Wherever a method is named below, the value is a machine-learned estimate of what it would give, not a calculation or measurement. Some random noise has been added.

The value we adopt for the ML-r2SCAN+rVV10 relaxed work of adhesion of the interface between Sb(0001) and La₂SiO₅(100) (X1 oxyorthosilicate structure) containing 4.8e14 chromium atoms per square centimetre (remark: this method failed a lab check: a work of adhesion's change between two substrates) is 0.21 J/m2.
With exchange and correlation described by ML-r2SCAN+rVV10, the relaxed work of separation (impurity left on the energetically preferred surface) for the interface between Ag(001) and Ti-ended Ti₂SC(0001) (211 MAX structure) containing 0.75 ML of magnesium (remark: this method has passed no lab check, and failed one on pairs that react) is 2.1 J/m2.
ML-r2SCAN+rVV10 predicts the relaxed work of separation (cost per unit area of detaching the film, with the impurity on the more favourable face) for TiN(001) on La-ended La₂SiO₅(010) (X1 oxyorthosilicate structure) with 11.3 atoms of chlorine per square nanometre between them (remark: this method failed a lab check: a work of adhesion's change between two substrates) to be 0.92 J/m2.
Applied to the Sn(100)/W₂C(111) (ζ-Fe2N structure) interface with carbon at 5.1 atoms per nm² (remark: this method has passed no lab check, and failed one on pairs that react), ML-r2SCAN+rVV10 gives the impurity-modified work of separation as 1.42 J/m2.
For the interface between Al(111) and LiF(001) (rock salt structure) containing 3.5e14 atoms/cm² of sulfur (remark: this method failed a lab check: a work of adhesion's change between two substrates), the relaxed work of adhesion at the ML-r2SCAN+rVV10 level of theory is 0.31 J/m2.
